CaZnIn intermetallic (P63mc, hexagonal)
functional: ML-DFT-r2SCAN
intrinsic resistivity at 300 K: 21.9 uOhm cm

HfVPd6 intermetallic (Fm-3m, cubic)
functional: ML-DFT-PBEsol
intrinsic resistivity at 300 K: 21.7 uOhm cm

SrTi3In6CoAu2 (P-6m2, hexagonal)
functional: ML-PBEsol + spin-orbit coupling
intrinsic resistivity at 300 K: 78 uOhm cm

YFe10Si2 (Immm)
functional: ML-DFT-r2SCAN
intrinsic resistivity at 300 K: 37.0 uOhm cm

Mn3Rh2Pt3 (P-62m)
functional: ML-DFT-r2SCAN
intrinsic resistivity at 300 K: 28.3 uOhm cm

V4Cd7Co21Rh intermetallic (Imm2, orthorhombic)
functional: ML-DFT-PBEsol
intrinsic resistivity at 300 K: 53 uOhm cm

chromium aluminum carbide CrAl2C2 (C2, monoclinic)
functional: ML-DFT-PBEsol
intrinsic resistivity at 300 K: 59 uOhm cm

yttrium magnesium indium germanide YMgInGe2 (P3m1, trigonal)
functional: ML-DFT-r2SCAN
intrinsic resistivity at 300 K: 56 uOhm cm

calcium zirconium carbide CaZr6C2 (P-3m1, trigonal)
functional: ML-DFT-r2SCAN
intrinsic resistivity at 300 K: 66 uOhm cm

RhMg2Ni intermetallic (Cmcm, orthorhombic)
functional: ML-DFT-r2SCAN
intrinsic resistivity at 300 K: 8.5 uOhm cm

GeCu2Zn (P4/mmm, tetragonal)
functional: ML-DFT-r2SCAN
intrinsic resistivity at 300 K: 9.5 uOhm cm

hafnium telluride Hf3Te4 (C2/m, monoclinic)
functional: ML-DFT-r2SCAN
intrinsic resistivity at 300 K: 113 uOhm cm

Ba3Ir4Sn4 intermetallic (I-43m, cubic)
functional: ML-DFT-r2SCAN
intrinsic resistivity at 300 K: 111 uOhm cm

barium platinum nitride BaPt2N (P63/mmc, hexagonal)
functional: ML-DFT-r2SCAN
intrinsic resistivity at 300 K: 23.6 uOhm cm

zirconium cadmium iron boride Zr3Cd2Fe3B5 (P-6m2, hexagonal)
functional: ML-DFT-PBEsol
intrinsic resistivity at 300 K: 50 uOhm cm

Yb4MgPd (F-43m)
functional: ML-DFT-r2SCAN
intrinsic resistivity at 300 K: 38.1 uOhm cm

Sc3Zn7 intermetallic (Cmmm, orthorhombic)
functional: ML-DFT-r2SCAN
intrinsic resistivity at 300 K: 37.2 uOhm cm

ScPt (Cmcm)
functional: ML-DFT-r2SCAN
intrinsic resistivity at 300 K: 14.4 uOhm cm

La2PtGa (I-42m)
functional: ML-DFT-PBEsol
intrinsic resistivity at 300 K: 222 uOhm cm

Th4GeAs3 (P2/c, monoclinic)
functional: ML-DFT-r2SCAN
intrinsic resistivity at 300 K: 20.1 uOhm cm

Zr3Ge2N (Immm)
functional: ML-DFT-r2SCAN
intrinsic resistivity at 300 K: 42.8 uOhm cm

Y4ZnGaNi2Sn10 (Amm2, orthorhombic)
functional: ML-PBEsol + spin-orbit coupling
intrinsic resistivity at 300 K: 38.4 uOhm cm

vanadium telluride V5Te4 (I4/m, tetragonal)
functional: ML-DFT-PBEsol
intrinsic resistivity at 300 K: 121 uOhm cm

strontium terbium antimonide SrTb7Sb9 (Fd-3m, cubic)
functional: ML-DFT-PBEsol
intrinsic resistivity at 300 K: 34.4 uOhm cm

MgNiIn4 intermetallic (I4/mcm, tetragonal)
functional: ML-DFT-r2SCAN
intrinsic resistivity at 300 K: 23.1 uOhm cm

calcium nickel palladium nitride Ca2NiPdN (Amm2, orthorhombic)
functional: ML-DFT-r2SCAN
intrinsic resistivity at 300 K: 13.6 uOhm cm

LaPd3 intermetallic (Pm-3m, cubic)
functional: ML-DFT-r2SCAN
intrinsic resistivity at 300 K: 7.5 uOhm cm

bismuth iridium palladium oxide Bi4IrPdO11 (Pm, monoclinic)
functional: ML-DFT-r2SCAN
intrinsic resistivity at 300 K: 88 uOhm cm

Li7ScCu16Ag32 (Amm2)
functional: ML-DFT-PBEsol
intrinsic resistivity at 300 K: 6.1 uOhm cm

Cu6Ir5 intermetallic (C2/c, monoclinic)
functional: ML-DFT-PBEsol
intrinsic resistivity at 300 K: 25.6 uOhm cm

barium nickel silicide BaNiSi3 (R32, rhombohedral)
functional: ML-DFT-r2SCAN
intrinsic resistivity at 300 K: 35.3 uOhm cm

calcium niobium vanadium oxide CaNb3V13O9 (P-4m2, tetragonal)
functional: ML-DFT-r2SCAN
intrinsic resistivity at 300 K: 44.7 uOhm cm